# Values estimated by a neural network (not calculations)

crystal & symmetry & theory & remark & result \\
\hline
BeIn$_{16}$Ge$_7$Te$_{32}$ & I-4 & ML-DFT-r2SCAN & - & hole mass 1.88 m_e \\
Yb$_3$Si$_5$(10-10) [P-62m]/CaIn$_2$P$_2$(0001) [P6$_3$/mmc] interface & - & ML-r2SCAN+rVV10 with HSE06 band edges & this method failed a lab check & electron barrier 1.09 eV \\